Within ML-HSE06 on a learned potential's paths, oxygen vacancy hopping in orthorhombic Ca₂Ni₃O₅ (Cmce) (ion charge: -2, path: the easiest) is found to have a migration energy of 1.18 eV.